ML-r²SCAN+rVV10 predicts that rhombohedral C12H30BrN6AlO6 in No. 148 has a G-modulus of 7.0 GPa.
ML-r²SCAN+rVV10 gives amorphous C79Hf17Al4 oxynitride with 63% N (remark: a learned potential made the glass) a density of 4.88 g/cm^3.
ML-r²SCAN predicts that trigonal LaYCo2Ga2 in No. 164 has a G-modulus of 24.3 GPa.
ML-r²SCAN+rVV10 with HSE06 band edges predicts that Cmcm InBr(110) on P-4m2 HgCdTe2(001) [zincblende (100)] has a VBO (InBr relative to HgCdTe2) of 0.24 eV.
ML-r²SCAN predicts that a dilute Hf solute in Ti in P63/mmc has an E_sol relative to the pure solute element of 0.19 eV.
ML-r²SCAN, quasi-harmonic to first order predicts that tetragonal magnesium metasilicate (MgSiO3) in No. 115 has a direction-averaged linear expansion coefficient α_L(300 K) computed with the r2SCAN functional of 4.3 ppm/°C.
ML-r²SCAN+rVV10 with HSE06 band edges gives the Ru(10-11)–1L GaS interface (remark: this method failed a lab check) a Schottky barrier Φ_n of 0.87 eV.
ML-r²SCAN+U predicts that monoclinic Ca4NiO5 in No. 12 has an electron effective mass of 3.5 m0.
ML-r²SCAN+rVV10 with HSE06 band edges gives a cubic ZrN(100)/matlockite-type NdOCl(001) stack (remark: this method failed a lab check; 4f levels left out) a Schottky barrier Φ_n of 0.58 eV.
ML-r²SCAN predicts that MgRu2Si in Fm-3m has an ω_p of 7.37 eV.
ML-r²SCAN gives a-Mg0.56Nb0.31Hf0.13O1.595 (remark: a learned potential made the glass) a zero-frequency dielectric constant of 16.8.
ML-r²SCAN+rVV10 with HSE06 band edges predicts that a tetragonal TaAs(001)/tetragonal TlSe(110) stack (remark: this method failed a lab check) has a Schottky barrier Φ_n of 0.12 eV.
ML-r²SCAN gives a-La0.43Si0.35P0.22O1.895 (remark: a learned potential made the glass) a zero-frequency dielectric constant of 11.9.
ML-r²SCAN+rVV10 gives a-Zr0.37Ti0.33Hf0.3O2 (remark: a learned potential made the glass) a density of 6.25 g/cm^3.
ML-r²SCAN+rVV10 gives amorphous Ta97Al3 oxide (remark: a learned potential made the glass) an E-modulus of 91 GPa.
ML-HSE06 gives rhombohedral InCu4Bi8Sb3O24 in No. 160 a predicted band gap E_g of 1.79 eV.
ML-r²SCAN predicts that the (001) surface plane of orthorhombic Ba3Pd2Hg3 in No. 63 has an energy of oxygen adsorption with the regularized-restored SCAN (r²SCAN) functional of -1.04 eV.
ML-r²SCAN gives Li2ZrWN4 in Pc (remark: without LO-TO splitting) a highest Γ-point phonon frequency of 909 cm⁻¹.
ML-HSE06+SOC predicts that the MgSSe (Se fraction 0.4375)/AlAs heterojunction grown on GaP(110) (remark: this method failed a lab check) has a VBO (MgS0.5625Se0.4375 relative to AlAs) of -1.79 eV.
an ML model of the study of a defect (r²SCAN, against HSE06's band edges) predicts that a Sn_{i} center in tetragonal Sn4Zr3TiO12 in No. 107 (remark: further charges may be stable) has an E_form (mid-gap Fermi level, growth conditions favoring the defect) of 1.94 eV.
ML-r²SCAN+rVV10 gives bilayer Bi3S4 (remark: this method failed a lab check) a reversible work of separation per unit interface area of 0.317 J/m².
ML-r²SCAN predicts that Ba9Ti7Re3B6WO41 in P-1 has a valence-band hole effective mass of 9.7 m0.
ML-r²SCAN with hybrid band edges gives SiZrO4 on top of Ge (remark: a learned potential made the glass; this method failed a lab check) an electron barrier height of 3.07 eV.
ML-HSE06 gives Y3(BO3)S3 in P-1 a predicted band gap E_g of 2.59 eV.
ML-r²SCAN+rVV10 predicts that LiHgSBr in Pmma has a predicted band gap E_g of 2.66 eV.
ML-r²SCAN predicts that GeC in P63mc (temperature: 300) has an isotopically pure average lattice thermal conductivity at 300 K (r2SCAN, BTE) of 315 W/m·K.
ML-r²SCAN gives ZrO2 with an AlBe overlayer (remark: a learned potential made the glass; this method failed a lab check) an eWF of 3.66 eV.
ML-r²SCAN+rVV10 gives Pt3SnO8 in P21/c an electron effective mass of 1.05 m0.
ML-r²SCAN+U gives trigonal Ni4Nb2O9 in No. 165 a direction-averaged coefficient of linear thermal expansion (CLTE) at 300 K of 7.5 ppm/°C.
ML-r²SCAN+rVV10 predicts that a-Al0.49La0.44Ge0.07O1.535 (remark: a learned potential made the glass) has a formation energy of -3.38 eV atom⁻¹.
ML-r²SCAN with HSE06 band edges predicts that Fe3Ge on 4H-SiC(0001) (remark: this method failed a lab check) has a Schottky barrier Φ_n of 1.14 eV.
ML-r²SCAN+rVV10 with HSE06 band edges gives the PdTe2–1L PdS2 interface (remark: this method failed a lab check) a Schottky barrier Φ_n of 0.73 eV.